These calculated values have been blurred a little, so none is exact.

Next is the complex formed by a substitutional silicon atom and a substitutional magnesium atom in C (Fd-3m, #227), where approximate r²SCAN puts the transition level above valence band (+1/0) at -0.3 eV.
The short answer is that the approximate HSE06 transition level above valence band (0/-1) for the fluorine interstitial in monoclinic HfO2 (remark: the host may rearrange around F_i(0); F_i can rearrange into a lower defect) is 1.63 eV.
The predicted transition level above valence band (0/-1) for the complex formed by a substitutional magnesium impurity at the hafnium site and a substitutional aluminum impurity at the hafnium site in HfO2 (Pca21, #29) (remark: the host may rearrange around Al_Hf–Mg_Hf(0); the host may rearrange around Al_Hf–Mg_Hf(-1)), using approximate PBE0, is 1.36 eV.
Going by approximate PBE0, the transition level above valence band (+8/+6) for the complex formed by a substitutional nitrogen impurity at the oxygen site and a substitutional germanium impurity at the lanthanum site in A-type La2O3 (remark: Ge_La–N_O(+8) may not be converged; Ge_La–N_O(+6) may not be converged) should be 1.05 eV.
Approximate HSE06 predicts the transition level above valence band (+2/0) for F on O's site next to F on O's site in α-quartz SiO2 (P3221) to be 3.82 eV.
Going by approximate HSE06, the transition level above valence band (+1/0) for the complex formed by a substitutional yttrium impurity at the hafnium site and a substitutional tantalum impurity at the hafnium site in HfO2 (Pca21, #29) should be about -0.1 eV.
